Compound & Symmetry & System & Theory & Remark & Result \\
\hline
Nb3O18Sb7 & P1, #1 & W(Nb) center & ML-HSE & further charges may be stable & trap level E_t − E_v (+/0) 2.41 eV \\
Li3PO4(110) covered by CuPd(110) & - & - & ML-r²SCAN+rVV10 with HSE06 band edges & - & Schottky barrier height for electrons 4.96 eV \\
BeLi2Mg4S6(1 1 2) & I-4, #82 & - & ML-r²SCAN & - & surface energy per unit area 0.67 J/m^2 \\
BiInS3 & P21/m & (10-1) surface, from the bulk band edges & ML-r²SCAN+rVV10 & - & ionization energy 6.19 eV \\
(ZrO2)0.52(TiO2)0.48 glass & - & - & ML-r²SCAN+rVV10 & a learned potential made the glass & energy of formation -3.50 eV/atom \\
GaLa3O8Sc2Se & C2/c, #15 & - & ML-r²SCAN & - & static dielectric constant κ 29.3 \\
AgGeO4Rh(1 0 0) & I-4, #82 & from the bulk band edges & ML-r²SCAN & - & ionization energy 6.40 eV \\
BrF2PbTl & P21/m, #11 & - & ML-HSE & - & estimated electronic band gap 3.87 eV \\
strontium selenite & P21/m, #11 & La(Sr) center, in the growth that favours it most & ML-r²SCAN with HSE06 band edges & further charges may be stable & formation energy ΔE_f with the Fermi level at the center of the bandgap 0.35 eV \\
ML WS2–a-Al0.8Sc0.2O0.91N0.39 interface & - & - & ML-r²SCAN with hybrid band edges & a learned potential made the glass; this method failed a lab check & electron barrier height 1.80 eV \\
In0.3125Ga0.6875As0.1875Sb0.8125/In0.625Al0.1875Ga0.1875As0.5Sb0.5 heterojunction on InP(001) & - & - & ML-HSE06 + spin-orbit coupling & this method failed a lab check & conduction band lineup (In0.625Al0.1875Ga0.1875As0.5Sb0.5 measured from In0.3125Ga0.6875As0.1875Sb0.8125) -0.14 eV \\
GdNaSe2 & R-3m, #166 & gadolinium–sodium anti-site defect pair, charge: 0 & ML-r²SCAN+rVV10 & - & total energy change on exchanging the positions of two nearby atoms 1.11 eV \\
P63/mmc GaS(0001) covered by Pnma SnS(100) & - & - & ML-r²SCAN+rVV10 with HSE06 band edges & - & valence band lineup (SnS measured from GaS) 1.41 eV \\
Zr6PtAs2 & P-62m & (21-30) surface & ML-r²SCAN & - & surface energy per unit area 1.78 J/m^2 \\
Ce3Cs3Te8Th & R-3m, #166 & - & ML-r²SCAN+rVV10 & - & average electron effective mass 8.1 m0 \\
CaCoSi & Pnma & (001) surface & ML-r²SCAN & - & vacuum work function 2.30 eV \\
BNaTe2(1 1 0) & I4/mcm, #140 & - & ML-r²SCAN+rVV10 & - & ionization energy 3.82 eV \\
TaSe2/ML WSi2N4 & - & - & ML-r²SCAN+rVV10 & - & energy per unit area to separate the interface into unrelaxed slabs 0.31 J/m^2 \\
Ga0.9375In0.0625As/Ga0.5625Al0.4375As heterojunction on Ge(110) & - & - & ML-HSE06 + spin-orbit coupling & this method failed a lab check & valence band lineup (In0.0625Ga0.9375As measured from Al0.4375Ga0.5625As) 0.29 eV \\
ordered Zn0.5Hg0.25Cd0.25Se & P1, #1 & - & ML-r²SCAN+rVV10 & without LO-TO splitting & highest phonon wavenumber at q = 0 (without LO–TO splitting) 219 1/cm \\
F31PPd7Tl14 & C2/c, #15 & - & ML-r²SCAN and r²SCAN+rVV10 & - & high-frequency dielectric constant ε_∞ 3.73 \\
PbSSe & P3m1, #156 & - & ML-r²SCAN and r²SCAN+rVV10 & - & static dielectric constant κ 30.2 \\
non-crystalline Ti78W11Ge11 & - & - & ML-r²SCAN+rVV10 & a learned potential made the glass & Young modulus 111 GPa \\
Bi(0001) on La2SiO5(−101) (X1 oxyorthosilicate structure) & - & - & ML-r²SCAN+rVV10 with HSE06 band edges & - & Schottky barrier height for electrons 3.26 eV \\
monolayer SnSe on Pd(110) & - & - & ML-r²SCAN+rVV10 with HSE06 band edges & this method failed a lab check & Schottky barrier height for electrons 0.75 eV \\
InS3Sn & P-31m, #162 & - & ML-r²SCAN+rVV10 & - & isotopically pure average lattice thermal conductivity at 300 K (r2SCAN, BTE) 4.0 W m-1 K-1 \\
HfCo2P2 & I4mm & (213) surface & ML-RPBE & - & RPBE E_ad(OH) -1.21 eV \\
HfRh2Sn & I4/mmm & (114) surface & ML-r²SCAN & - & vacuum work function 4.07 eV \\
potassium azide(01-12) & R-3m, #166 & - & ML-r²SCAN & - & surface energy per unit area 0.16 J/m^2 \\
Al2GeO6S & R3, #146 & at 300 K & ML-r²SCAN+U & - & κ_L (isotopically pure) 12.0 W m-1 K-1 \\
In3Ir on amorphous SiO2 & - & - & ML-r²SCAN & a learned potential made the glass & work per unit area to separate the interface without relaxation 0.10 J/m^2 \\
R-3m GeSb2Te4(0001) with a C2/m Al2O3(100) overlayer & - & - & ML-r²SCAN+rVV10 & this method failed a lab check & work of interfacial separation 0.29 J/m^2 \\